Estimates for ideal, clean interfaces

| Formula | Theory | Remark | Work of separation [J/m^2] |
|---|---|---|---|
| Pm-3m Ti3AlC(100) on P6222 NbSi2(0001) | ML-r2SCAN+rVV10 | - | 4.06 |
| SrTiO₃(100)/ScAuSn(100) stack | ML-r2SCAN+rVV10 | - | 1.26 |
| P63/m Nb3Se4(10-10) on C2/m CuAl(11-2) | ML-r2SCAN+rVV10 | - | 1.62 |
| HoTe(100)/Ba₂PCl(101̄4) stack | ML-r2SCAN+rVV10 | this method failed a lab check: work of separation | 0.67 |
| Cr(100)/PbSe(100) stack | ML-r2SCAN+rVV10 | this method failed a lab check: work of separation | 2.09 |
| Ra(110)/HfSi(001) stack | ML-r2SCAN+rVV10 | - | 1.23 |
| TiN(001) on Ga2O3(010) (β-gallia structure) | ML-r2SCAN+rVV10 | this method failed a lab check: a work of adhesion's change between two substrates | 1.97 |
| TaS₃(101̄)/CaZnF₄(112) stack | ML-r2SCAN+rVV10 | this method failed a lab check: work of separation | 0.33 |
| Rh(111)/Zr₅Te₆(101̄1) stack | ML-r2SCAN+rVV10 | - | 2.06 |
| Pm-3m AuZn(111) on P63/mcm Sc5Ge3(0001) | ML-r2SCAN+rVV10 | - | 3.24 |
| Mo₅Ge₃(100)/BaS₃(001) stack | ML-r2SCAN+rVV10 | this method failed a lab check: work of separation | 1.7 |
| Ba₄Sb₂O(001)/Cs₂PtCl₆(100) stack | ML-r2SCAN+rVV10 | - | 0.28 |
| Fm-3m HfN(100) on P6/mmm ZrB2(0001) | ML-r2SCAN+rVV10 | - | 3.8 |
| Pbca PdS2(001) on I41/amd TiO2(112) | ML-r2SCAN+rVV10 | - | 0.5 |
| R-3c Ni3C(01-12) on Fm-3m SnTe(111) | ML-r2SCAN+rVV10 | this method failed a lab check: work of separation | 2.2 |
| PdCoO₂(011̄2)/Ga₂Te₅(121) stack | ML-r2SCAN+rVV10 | this method failed a lab check: work of separation | 0.94 |
| I41/amd GdVO4(110) on I-42d MgSiAs2(100) | ML-r2SCAN+rVV10 | - | 1.01 |
| AuSn(101̄0)/SrSn₂As₂(0001) stack | ML-r2SCAN+rVV10 | - | 0.63 |
| Pt₆Si₅(001)/Ti₂C(111) stack | ML-r2SCAN+rVV10 | - | 4.9 |
| TaN(112̄0) [P6̄m2]/Bi₂Te₂Se(0001) stack | ML-r2SCAN+rVV10 | this method failed a lab check: work of separation | 1.35 |
| P-421c Pd4S(100) on Pm-3m ScAl3(111) | ML-r2SCAN+rVV10 | - | 4.3 |
| Ag(111)/WB₂(0001) stack | ML-r2SCAN+rVV10 | - | 3.46 |
| P6/mmm NbAu2(11-20) on Cmcm CrB(111) | ML-r2SCAN+rVV10 | - | 3.94 |
| Ni₃S₂(011̄2)/KYS₂(0001) stack | ML-r2SCAN+rVV10 | this method failed a lab check: work of separation | 0.46 |
| P-3m1 Nd2O2S(0001) on Immm K2PtS2(011) | ML-r2SCAN+rVV10 | - | 0.52 |
| Hf(0001)/LaPO₄(001) | ML-r2SCAN+rVV10 | this method failed a lab check: a work of adhesion's change between two substrates | 1.39 |
| I-42m Cu2WS4(001) on R-3c LaAlO3(01-12) | ML-r2SCAN+rVV10 | - | 0.37 |
| ScN(100)/BaSiF₆(101̄0) stack | ML-r2SCAN+rVV10 | - | 0.5 |
| hexagonal C(0001)/BaNbO₃(100) stack | ML-r2SCAN+rVV10 | - | 0.97 |
| Y₃Ge₅(001)/NaCl(100) stack | ML-r2SCAN+rVV10 | this method failed a lab check: work of separation | 0.3 |
| YH₂(111)/HgPo(100) stack | ML-r2SCAN+rVV10 | - | 1.83 |
| monoclinic MoO₂(100)/Pd₄S(110) stack | ML-r2SCAN+rVV10 | - | 1.75 |